Estimates, from a fitted model

For each compound: ML-estimated formation enthalpy per atom [eV per atom]; ML-estimated volume per atom [Å³]
Hf5Pb3, -0.36 22.6
Hg4N, 0.33 22.4
BiHf, -0.44 24.6
LaS0.1Se0.9I (space group Pnma), -2.08 32.8
B5CaKO9, -2.78 11.79
F4O9, -0.05 13.76
Co4In (space group I4/m), 0.02 12.81
H2Se5SiZn2, -0.58 21.7
AlCl4H3O, -1.42 17.87
AgF16Ir2K4Y, -2.58 15.42
Na2FeS2, -1.06 20.9
Br24Cr4Rb6Zn3, -1.38 31.4
Cs3I4Tl, -1.48 49.3
Cl2Hg2INa, -0.92 29.4
SbAl0.86Fe2.14, -0.17 14.91
InSeCl, -0.96 27.4
B2Pt, -0.08 9.63
Al3B2 (space group P4/mbm), -0.10 11.35
yttrium(III) telluride (space group Fddd), -1.62 33.9
Ta2Te5, -0.38 27.7
AlIn2B4, 0.07 12.23
BiLi3S3 (space group C2/m), -1.06 19.70
Ge6O13Rb2, -2.02 13.67
SrBr2(H2O)2, -1.55 15.21